Sr3Li4Si2N6 [C2/m] was studied in ML-r2SCANh, where its ε(0) equals 18.
A dilute Mo solute in Hf [P63/mmc] was studied in ML-r²SCAN, where its solution energy relative to the elemental solute equals 1.2 eV.
Within ML-r2SCAN with HSE06 band edges, Hf4CuSi4 deposited on 4H-SiC(000-1) (remark: this method failed a lab check) is found to have an Ec − EF at the interface of 1.2 eV.
Within ML-PBEsol, ZrHf2Sr6 [Amm2] is found to have a bulk modulus of 21 GPa.
Within ML-r²SCAN, Fe3Ru4Hf [I4/mmm] is found to have a formation energy of -0.1 eV/atom.
Within ML-r2SCAN with HSE06's shift, amorphous germanium-selenium-sulfur (49 at.% Ge, 45 at.% Se and 6 at.% S) (remark: a learned potential made the glass; this method failed a lab check) is found to have an estimated optical band gap (Tauc) of 0.9 eV.
Ra vacancy in K2RaO2 [Pbcn] (in the growth that favours it most) was studied in ML-r2SCAN with HSE06 band edges (remark: further charges may be stable), where its formation energy (EF = Eg/2) equals 1.0 eV.
Within ML-r2SCAN+rVV10, P4/nmm BiOF(001) on P63/mmc MoS2(0001) (remark: this method failed a lab check) is found to have a work of separation of 0.3 J/m².
Within ML-r2SCAN+rVV10, hexagonal Ti5Si3(10-10)/trigonal SiO2(01-11), lattice match 3 (remark: this method failed a lab check) is found to have a work of separation of 2.7 J/m².
Within ML-r²SCAN, NiGe deposited on AlGaSb2(110) is found to have a specific interface energy γi of 0.8 J/m².
Rh6Zn5Si [Cmmm] was studied in ML-r²SCAN, where its plasma frequency equals 5.9 eV.
Within ML-r²SCAN, Zn12Ca2Ba3Ge4 [I4mm] is found to have a bulk modulus of 53 GPa.
Within ML-r²SCAN, the (31-1) surface plane of MoMgRa2O6 [C2/m] (from the bulk band edges) is found to have a valence band maximum below the vacuum level of 5.9 eV.
Within ML-r²SCAN, the (110) surface plane of CdCsBr2Cl [P4/mmm] is found to have a valence band maximum below the vacuum level of 7.0 eV.
Mo on V's site in BiVO4 [I41/amd] was studied in ML-HSE06 (remark: further charges may be stable), where its (+/0) donor level above the valence band equals 3.1 eV.
Within ML-r²SCAN, crystalline MoTiN2 on amorphous HfO2 (remark: a learned potential made the glass; this method failed a lab check) is found to have an effective work function (EWF) of 3.8 eV.